formula & symmetry & functional & result \\
\hline
Ba2CoPdN2 & Pmmm & ML-DFT (r2SCAN) & energy of cohesion 4.4 eV/atom \\
HfAgCo & Imma & ML-DFT (r2SCAN) & absorption cross section per unit volume of a small sphere in water from 700 to 1350 nm 4.3 μm²/μm³ \\
Sb3IrPd2In3 & P-62m & ML-DFT (r2SCAN) & v_t 1.8 km/s \\
Ra3SrBrCl3F4 & P1 & ML-r2SCAN+rVV10 shifted to the HSE06 gap & estimated blueshift of the absorption onset from the bandgap 0.14 eV \\
NbMoMn3P5 & Pmc2_1 & ML-r2SCAN+rVV10 & bulk resistivity × electron mean free path 32 ×10⁻¹⁶ Ω m² \\
LaNi5Al7 & Imm2 & ML-DFT (r2SCAN) & ε_2^inter(5 eV) 10 \\
Sc2NiAlSe & P4/nmm & ML-DFT (r2SCAN) & ε_2^inter(3 eV) 10 \\
CaLaTaBPd8Pt4 & C2/m & ML-DFT (r2SCAN) & lightness in the CIE L*a*b* color space 79 \\